## N₂₄H₂₀BRb (I-42m, tetragonal)
ML-r2SCAN+rVV10 and r2SCAN results
electron polaron mass: 7 mₑ

## BSbF₈ (P2₁/m, monoclinic)
ML-DFT-r2SCAN results
electron polaron mass: 3.8 mₑ

## magnesium peroxide (MgO₂) (P6₃mc, hexagonal)
ML-r2SCAN+U+rVV10 and r2SCAN+U results
electron polaron mass: 4 mₑ

## neodymium oxysulfide (Nd₂O₂S) (P-3m1, trigonal)
ML-DFT-r2SCAN results
electron polaron mass: 0.9 mₑ

## Ba₃Hf₂ZrO₉ (P-3m1, trigonal)
ML-DFT-r2SCAN results
electron polaron mass: 1.0 mₑ

## Al8SbP7 (F-43m)
ML-DFT-r2SCAN results
electron polaron mass: 0.34 mₑ

## Sr₃Ti₂O₇ (I4/mmm, tetragonal)
ML-DFT-r2SCAN results
electron polaron mass: 1.5 mₑ

## KNbB₂O₆ (Pmn2₁, orthorhombic)
ML-DFT-r2SCAN results
electron polaron mass: 3.3 mₑ

## LiCd₂GaS₄ (I-42m, tetragonal)
ML-DFT-r2SCAN results
electron polaron mass: 0.26 mₑ

## BiAlF₆ (R-3, rhombohedral)
ML-DFT-r2SCAN results
electron polaron mass: 3.3 mₑ

## Mg6Si4Sn2As9P3 (C2/c)
ML-DFT-r2SCAN results
electron polaron mass: 0.37 mₑ

## CdZn₃Se₄ (P6₃mc, hexagonal)
ML-r2SCAN+rVV10 and r2SCAN results
electron polaron mass: 0.13 mₑ

## SrSi(PO₄)₂ (C2/c, monoclinic)
ML-DFT-r2SCAN results
electron polaron mass: 1.0 mₑ

## RbGaO₂ (R-3c, rhombohedral)
ML-DFT-r2SCAN results
electron polaron mass: 0.6 mₑ

## Ba2CaMgAl2F14 (C2/c)
ML-DFT-r2SCAN results
electron polaron mass: 1.6 mₑ

## CsNb₃Ag₆Te₆S₄ (Cmm2, orthorhombic)
ML-r2SCAN+rVV10 and r2SCAN results
electron polaron mass: 1.8 mₑ

## Sr₂LaSbO₆ (P2₁/c, monoclinic)
ML-DFT-r2SCAN results
electron polaron mass: 1.1 mₑ

## Lu2SiO5 (C2/c)
ML-DFT-r2SCAN results
electron polaron mass: 0.7 mₑ

## NH₄GeAsO₄ (Pna2₁, orthorhombic)
ML-DFT-r2SCAN results
electron polaron mass: 1.0 mₑ

## CdSc₂Se₄ (P2₁, monoclinic)
ML-r2SCAN+rVV10 and r2SCAN results
electron polaron mass: 0.8 mₑ

## Tm₂CdS₄ (Fd-3m, cubic)
ML-DFT-r2SCAN results
electron polaron mass: 0.32 mₑ

## NaH₂AsO₄ (Pna2₁, orthorhombic)
ML-DFT-r2SCAN results
electron polaron mass: 1.0 mₑ

## Lu₇LaO₁₂ (I2₁2₁2₁, orthorhombic)
ML-DFT-r2SCAN results
electron polaron mass: 0.7 mₑ

## CaSc₂S₄ (Imma, orthorhombic)
ML-r2SCAN+rVV10 and r2SCAN results
electron polaron mass: 0.8 mₑ